Neural-network predictions for real and hypothetical materials (not first-principles results)

Crystal & Symmetry & System & Theory & Remark & Result \\
\hline
Si$_{2}$N$_{2}$O(110) [Cmc2$_{1}$] deposited on Ba$_{4}$As$_{2}$O(001) [I4/mmm] & - & - & ML-r²SCAN+rVV10 with HSE06 band edges & - & band offset VBM(Si$_{2}$N$_{2}$O) − VBM(Ba$_{4}$As$_{2}$O) -2.90 eV \\
AlTaWO7 & P21/c & Ta vacancy & ML-r²SCAN with HSE06 band edges & further charges may be stable & E(0/1−) - E$_{VBM}$ 1.65 eV \\
Tl$_{2}$SrC$_{2}$O$_{6}$ & R$\bar{3}$m, #166 & - & ML-DFT (r2SCAN) & - & formation energy per atom -1.77 eV/atom \\
amorphous Sn53In41Mg6 oxide & - & - & ML-r²SCAN+rVV10 & a learned potential made the glass & modulus of elasticity in tension 120 GPa \\